{"formula": "NiTiTe", "sg": "Pnma", "xc": "ML-r²SCAN", "bulk modulus [GPa]": 97}
{"formula": "Ba2Pd6Sn", "sg": "P-3m1", "xc": "ML-r²SCAN", "bulk modulus [GPa]": 87}
{"formula": "K3Bi2InS6", "sg": "R3m", "xc": "ML-r²SCAN+rVV10", "bulk modulus [GPa]": 45.7}
{"formula": "CeCdTeO6", "sg": "P42nm", "xc": "ML-r²SCAN", "bulk modulus [GPa]": 149}
{"formula": "CuGeSbO5", "sg": "C2/c", "xc": "ML-r²SCAN", "bulk modulus [GPa]": 122}
{"formula": "MgSc2VO6", "sg": "P1", "xc": "ML-r²SCAN+U", "bulk modulus [GPa]": 175}
{"formula": "ScSiAg2", "sg": "R-3m", "xc": "ML-r²SCAN", "bulk modulus [GPa]": 100}
{"formula": "Ac2V3ZnCr3CoO18", "sg": "R-3", "xc": "ML-r²SCAN+U", "bulk modulus [GPa]": 140}
{"formula": "Sc2ZrPt4", "sg": "Immm", "xc": "ML-r²SCAN", "bulk modulus [GPa]": 158}
{"formula": "Ga2GeTe", "sg": "R-3m", "xc": "ML-r²SCAN+rVV10", "bulk modulus [GPa]": 43.8}
{"formula": "TiMn4Al7Ag2", "sg": "R-3m", "xc": "ML-r²SCAN", "bulk modulus [GPa]": 95}
{"formula": "BaAl2Ge", "sg": "P21/m", "xc": "ML-r²SCAN", "bulk modulus [GPa]": 49.1}
{"formula": "Zr3ZnO", "sg": "Cmcm", "xc": "ML-r²SCAN", "bulk modulus [GPa]": 143}
{"formula": "NiSn6O8", "sg": "Fm-3m", "xc": "ML-r²SCAN", "bulk modulus [GPa]": 78}
{"formula": "Ca6Re2ON6", "sg": "R-3", "xc": "ML-r²SCAN", "bulk modulus [GPa]": 102}
{"formula": "LiPt2Ga", "sg": "P4/mmm", "xc": "ML-r²SCAN", "bulk modulus [GPa]": 166}